Estimated by a model fitted to DFT

With surrogate DFT-HSE06, we obtain for P_In–Mo_In in bixbyite In2O3 (remark: shallow levels aren't counted) an E(5+/4+) - E_VBM of 1.18 eV.
With ML-DFT-HSE06, we obtain for V_O–Sn_Si in α-quartz SiO2 (remark: shallow levels aren't counted) an E(0/-) - E_VBM of 6.23 eV.